Estimates, from a fitted model

# ML-estimated point of fusion [kelvin]; ML-estimated formation enthalpy [eV per atom]
Lu2CoSb6: 1300, -0.53
In₃Rh₂: 1400, -0.48
Te₀.₉₂Se₀.₀₈: 670, -0.02
CaCo₅: 1500, -0.02
DyRuCl₇: 620, -1.50
Ru₂InBi: 1400, 0.01
AsF3: 300, -2.19
InCl₃ [P6₃/m, No. 176]: 670, -1.40
Pb0.91Sn0.09Se: 1300, -0.49
PdSb3: 870, -0.28
MoPb₂S₅: 1100, -0.53
K3Sn2Br3O13: 870, -0.96
AlS₂: 1200, -1.06
OsBr₄: 500, -0.31
CeSi₆: 1400, -0.26
CuPtSbF₁₁: 580, -1.85